Neural-network predictions for real and hypothetical materials (not first-principles results).

ML-r2SCAN predicts that a neutral vacancy on the Ag sublattice (V<sub>Ag</sub>) in La<sub>2</sub>Ag<sub>3</sub>Al<sub>5</sub> in Ibam (Ag-rich limit) has a formation energy E<sub>f</sub> of 1.3 eV.
ML-r2SCAN gives a neutral Ir vacancy in MnRhIr4 in C2/m (Ir-rich) a formation energy E<sub>f</sub> of 1.8 eV.
ML-r²SCAN+rVV10 gives a neutral vacancy on the Bi sublattice (V<sub>Bi</sub>) in Bi<sub>2</sub>SnS<sub>4</sub> in R-3m (Bi-rich limit) a formation energy E<sub>f</sub> of 2.4 eV.
ML-r2SCAN gives a neutral vacancy on the Se sublattice (V<sub>Se</sub>) in Co<sub>2</sub>SiSe<sub>3</sub> in Cc (Se-rich limit) a formation energy E<sub>f</sub> of 2.7 eV.
ML-r2SCAN predicts that a neutral vacancy on the Ca sublattice (V<sub>Ca</sub>) in CaAl<sub>2</sub>Co<sub>3</sub>Ge<sub>2</sub>C<sub>3</sub> in P3 (Ca-rich limit) has a formation energy E<sub>f</sub> of 3.3 eV.
ML-r2SCAN gives a neutral vacancy on the Fe sublattice (V<sub>Fe</sub>) in LaFe<sub>6</sub>CuW<sub>3</sub> in Pca2<sub>1</sub> (Fe-rich limit) a formation energy E<sub>f</sub> of 1.7 eV.
ML-r2SCAN predicts that a neutral vacancy on the Re sublattice (V<sub>Re</sub>) in Re<sub>2</sub>PdGa in P4/mmm (Re-rich limit) has a formation energy E<sub>f</sub> of 0.9 eV.
ML-r2SCAN gives a neutral O vacancy in ZnV7O16 in Pm (O-rich) a formation energy E<sub>f</sub> of 2.7 eV.
ML-r2SCAN gives a neutral B vacancy in NaLiCa2Fe2B8 in P4mm (B-rich) a formation energy E<sub>f</sub> of 2.0 eV.
ML-r2SCAN gives a neutral vacancy on the O sublattice (V<sub>O</sub>) in Sr<sub>2</sub>MoO<sub>4</sub> in I4/mmm (O-rich limit) a formation energy E<sub>f</sub> of 5.4 eV.
ML-r²SCAN+rVV10 gives a neutral vacancy on the Te sublattice (V<sub>Te</sub>) in AlAgTe<sub>2</sub> in P-42<sub>1</sub>m (Te-rich limit) a formation energy E<sub>f</sub> of 2.4 eV.
ML-r2SCAN predicts that a neutral vacancy on the O sublattice (V<sub>O</sub>) in C<sub>15</sub>H<sub>11</sub>BrO in P-1 (O-rich limit) has a formation energy E<sub>f</sub> of 3.2 eV.